Machine-learning estimates, not calculations

At the ML-r2SCAN+rVV10 level, Pca21 PtGeSe(100) covered by Fm-3m gold(100) (remark: this method failed a lab check: work of separation) shows a work of separation of 1.71 J/m².

At the ML-r2SCAN+rVV10 level, Fd-3m NdPt2(110) on Fm-3m BaSe(100) (remark: this method failed a lab check: work of separation) shows a work of separation of 1.11 J/m².

At the ML-r2SCAN+rVV10 level, the interface between zirconium(0001) and dinickel silicide (101) (remark: this method has passed no lab check, and failed one on pairs that react) shows a work of separation of 4.35 J/m².

According to ML-r2SCAN+rVV10, P63/mmc PdTe(0001) on P63/mmc Hf(0001) has a work of separation of 3.29 J/m².

According to ML-r2SCAN+rVV10, I4/mmm NbGa3(112) covered by Im-3m tungsten(110) has a work of separation of 4.47 J/m².

At the ML-r2SCAN+rVV10 level, P42/mnm tantalum dioxide (100) covered by Fddd titanium digermanide (111) shows a work of separation of 1.26 J/m².

According to ML-r2SCAN+rVV10, P63/mmc gallium(II) sulfide (0001) covered by R-3m strontium nitride bromide (10-14) has a work of separation of 0.41 J/m².

According to ML-r2SCAN+rVV10, P42/mnm IrO2(101) on Fm-3m Ir(100) has a work of separation of 3.53 J/m².

At the ML-r2SCAN+rVV10 level, I4/mmm titanium trialuminide (101) covered by R-3m LiPb(11-20) shows a work of separation of 1.68 J/m².

According to ML-r2SCAN+rVV10, Pnma PtSi(101) on R-3m KHoS2(0001) (remark: this method failed a lab check: work of separation) has a work of separation of 0.42 J/m².

At the ML-r2SCAN+rVV10 level, Im-3m tantalum(100) covered by I4/mmm NbGa3(101) shows a work of separation of 4.13 J/m².

At the ML-r2SCAN+rVV10 level, I-42d silver gallium sulfide (101) covered by Pbca palladium diselenide (001) shows a work of separation of 0.4 J/m².

At the ML-r2SCAN+rVV10 level, Pnma phosphorus pentoxide (100) covered by Cmcm Fe3Al2Si4(010) (remark: this method failed a lab check: work of separation) shows a work of separation of 0.85 J/m².

At the ML-r2SCAN+rVV10 level, R-3m Ba2PCl(10-14) covered by I4/mmm Mn2Au(001) (remark: this method failed a lab check: work of separation) shows a work of separation of 1.22 J/m².

According to ML-r2SCAN+rVV10, I4/mmm titanium trialuminide (001) covered by C2/m titanium monoxide (001) has a work of separation of 2.3 J/m².

At the ML-r2SCAN+rVV10 level, I41/amd Sn(101) on Fm-3m Co2FeGa(100) shows a work of separation of 2.92 J/m².

According to ML-r2SCAN+rVV10, R-3c LaCuO3(01-12) covered by Fm-3m iridium(110) has a work of separation of 4.19 J/m².

At the ML-r2SCAN+rVV10 level, P63/mmc trititanium aluminide (10-10) covered by Im-3m chromium(111) shows a work of separation of 3.69 J/m².

At the ML-r2SCAN+rVV10 level, P6222 niobium disilicide (0001) covered by Fd-3m MgCu2(111) shows a work of separation of 4.16 J/m².

According to ML-r2SCAN+rVV10, C2/m NbTe2(20-1) on Fm-3m Pd(100) has a work of separation of 1.86 J/m².

At the ML-r2SCAN+rVV10 level, Fm-3m calcium selenide (100) covered by R-3m molybdenum diboride (10-11) (remark: this method failed a lab check: work of separation) shows a work of separation of 1.16 J/m².

At the ML-r2SCAN+rVV10 level, I4/mmm strontium orthotitanate (110) covered by Cmcm titanium disilicide (001) (remark: this method failed a lab check: work of separation) shows a work of separation of 1.34 J/m².

According to ML-r2SCAN+rVV10, F-43m LiAlGe(110) covered by P42/mnm chromium dioxide (100) (remark: this method failed a lab check: work of separation) has a work of separation of 2.12 J/m².

According to ML-r2SCAN+rVV10, P4/nmm neodymium oxychloride (001) covered by Pmna PdP2O6(010) has a work of separation of 0.5 J/m².